Provenance: each value below was estimated by a machine-learned model emulating the named method, and none was calculated or measured. Some random noise has been added.

Estimated interface segregation energy (lowest-energy interface site minus semiconductor bulk site) for the Pt_i defect at an interface site in the Ir/Si(110) stack (remark: an idealized interface) (ML-r2SCAN): about -1.9 eV.
Property: dopant segregation energy (positive if the dopant prefers the semiconductor interior to every interface site); system: the Hf_i defect where TiAl3 meets Ge(111) (remark: an idealized interface); ML-r2SCAN value: -2.6 eV.
Method: ML-r2SCAN; property: segregation energy (final minus initial energy as the dopant leaves the semiconductor interior for the best interface site); structure: one Nb atom in an interstitial position sitting between the TaPt2 film and the Si(001) surface (remark: an idealized interface); value: about -1.9 eV.
With exchange and correlation described by ML-r2SCAN, the best-site segregation energy for a single Na interstitial at the interface between PdSn3 (relaxed from COD 1536193) and Si(110) (remark: an idealized interface) is -1.59 eV.
Modelling the S interstitial at the Nb2Se3 (relaxed from COD 2107255)/Si(110) interface (remark: an idealized interface) with ML-r2SCAN, one finds that the segregation energy (best interface site versus semiconductor bulk, negative values favour pile-up) is about -3.8 eV.
The ML-r2SCAN number for the segregation energy (negative when the best interface site is more stable than a site inside the semiconductor) of interstitial Cu at an interface site in the Mo/Ge(001) stack (remark: an idealized interface) is about -1.49 eV.
For the segregation energy (negative when the best interface site is more stable than a site inside the semiconductor) for an interstitial Hf atom at the Si(001) face beneath a layer of Ta2Si (remark: an idealized interface), the ML-r2SCAN value is about -2.6 eV.
Going by ML-r2SCAN, the bulk-to-interface transfer energy (dopant energy at the best interface site minus that in the semiconductor) for Al on the Si sublattice at the interface that Si(001) forms with Hf2Cu (relaxed from COD 1524980) (remark: an idealized interface) should be -1.47 eV.
Next is an interstitial Zn atom at the interface of Si(001) with an overlayer of Li (remark: an idealized interface), where ML-r2SCAN puts the segregation energy (negative when the best interface site is more stable than a site inside the semiconductor) at -2.31 eV.
ML-r2SCAN interface segregation energy (referenced to the dopant inside the semiconductor, negative if the best interface site attracts it) for a single Ti interstitial at the interface of Zr5Ge3 on Si(110) (remark: an idealized interface): -2.22 eV.
According to ML-r2SCAN, the bulk-to-interface segregation energy for S on the Si sublattice at the interface between PtGe and Si(111) (remark: an idealized interface) equals -1.6 eV.
